Rough figures, taken from calculations and perturbed at random.

For reference, the approximate PBE0 metastable transition level above valence band (+2/+1) for a zirconium substitutional on hafnium next to a carbon substitutional on oxygen in ferroelectric orthorhombic HfO₂ is about 3.42 eV.
[approximate HSE06] The metastable transition level above valence band (+3/+2) for a tellurium vacancy next to a chlorine substitutional on tellurium in sphalerite ZnTe is 1.1 eV.
The short answer is that the approximate r²SCAN metastable transition level above valence band (-2/-3) for a hafnium vacancy next to a phosphorus substitutional on silicon in zircon-type HfSiO₄ (remark: P_Si–v_Hf can rearrange into a lower defect) is 1.2 eV.
Note that the approximate r²SCAN metastable transition level above valence band (+2/+1) for a fluorine substitutional on nitrogen in α-GaN is about 2.21 eV.
Within approximate HSE06, the metastable transition level above valence band (0/-1) for the oxygen self-interstitial next to an yttrium substitutional on lanthanum in hexagonal La₂O₃ comes to 3.10 eV.
Turning to a hydrogen interstitial defect next to an arsenic substitutional on germanium in rutile GeO₂ (P4₂/mnm), the approximate r²SCAN metastable transition level above valence band (+1/0) amounts to 2.40 eV.
Density functional theory with approximate HSE06 puts the metastable transition level above valence band (0/-1) for the oxygen self-interstitial next to a silicon substitutional on zirconium in monoclinic ZrO₂ (P2₁/c) at 2.78 eV.
Our approximate r²SCAN estimate of the metastable transition level above valence band (-5/-6) for a lanthanum vacancy next to a germanium substitutional on lanthanum in hexagonal La₂O₃ (P3̄m1) (remark: some electrons of Ge_La–v_La(-6) may be the host's own; Ge_La–v_La(-6) may not be converged; Ge_La–v_La can rearrange into a lower defect; the host may rearrange around Ge_La–v_La(-6)) is 3.7 eV.
Applied to an oxygen vacancy next to a carbon substitutional on aluminum in α-Al₂O₃ (R3̄c) (remark: C_Al–v_O(-2) can rearrange into a lower defect; C_Al–v_O can rearrange into a lower defect), approximate HSE06 gives the metastable transition level above valence band (-2/-3) as about 7.36 eV.
Using approximate r²SCAN, we find that the metastable transition level above valence band (+2/+1) for Sc on Mg's site next to interstitial H in MgO (Fm-3m) is about 4.11 eV.
At the approximate PBE0 level, the metastable transition level above valence band (0/-1) for a hydrogen interstitial defect next to a scandium vacancy in bixbyite Sc₂O₃ is 2.28 eV.
The short answer is that the approximate r²SCAN metastable transition level above valence band (-5/-6) for a hydrogen interstitial defect next to a titanium substitutional on hafnium in ferroelectric orthorhombic HfO₂ (remark: some electrons of Ti_Hf–H_i(-6) may be the host's own; Ti_Hf–H_i(-6) may not be converged) is about 5.00 eV.
The short answer is that the approximate HSE06 metastable transition level above valence band (-1/-2) for C on N's site next to interstitial F in wurtzite GaN (P63mc) (remark: C_N–F_i can rearrange into a lower defect) is about 1.39 eV.
The approximate HSE06 value of the metastable transition level above valence band (+1/0) for an oxygen vacancy next to an aluminum substitutional on germanium in argutite (GeO₂) is about 3.0 eV.
The approximate r²SCAN data give the metastable transition level above valence band (0/-1) for F on O's site next to Mg on Hf's site in monoclinic HfO2 (P21/c) as about 0.48 eV.
Entry for a phosphorus substitutional on silicon next to a nitrogen substitutional on oxygen in zircon (ZrSiO₄): approximate HSE06 metastable transition level above valence band (0/-1) = about 5.5 eV.
